Surrogate-model predictions

| Crystal | Method | Remark | W_sep [J m⁻²] |
|---|---|---|---|
| I4/mcm CoSn2 (110)/I4/mcm Ni2B (110) stack | ML-estimated r2SCAN+rVV10 | - | 3.28 |
| Fm-3m La(100) on R32 Ni3S2(10-11) | ML-estimated r2SCAN+rVV10 | - | 2.9 |
| P-3m1 Hf2N2S (0001)/Fm-3m SrF2 (111) stack | ML-estimated r2SCAN+rVV10 | - | 0.6 |
| P63/mmc NiAs (10-10)/Fm-3m KH (100) stack | ML-estimated r2SCAN+rVV10 | this method failed a lab check: work of separation | 0.39 |
| P6/mmm LaGa2 (0001)/P42/mnm MgH2 (100) stack | ML-estimated r2SCAN+rVV10 | this method failed a lab check: work of separation | 1.04 |
| P63/mmc Hf3Al3C5(0001) on R-3m AgScO2(0001) | ML-estimated r2SCAN+rVV10 | this method failed a lab check: work of separation | 2.53 |
| I41md TaP (101)/Pm-3m AuZn (100) stack | ML-estimated r2SCAN+rVV10 | - | 2.62 |
| Pnma Ni3B (010)/Fddd Ag2SO4 (001) stack | ML-estimated r2SCAN+rVV10 | this method failed a lab check: work of separation | 1.99 |